Surrogate-model predictions for real and hypothetical materials (not calculations):

ML-r²SCAN gives ZnCu₇ [Fm3̄m] a plasmonic quality factor −ε1/ε2 at 633 nm of 2.3.
ML-r²SCAN+U shifted to the HSE06 gap predicts that Mn₂ZnK₃F₉ [P3̄m1] has a V-number of 78.
ML-r²SCAN predicts that TaPrNaKO₅ [P4/nmm] has a phonon free energy Fph(1000 K) of -273 meV per atom.
ML-r²SCAN gives InMgAgSr [F4̄3m] an imaginary part of the interband dielectric function at 3 eV of 7.7.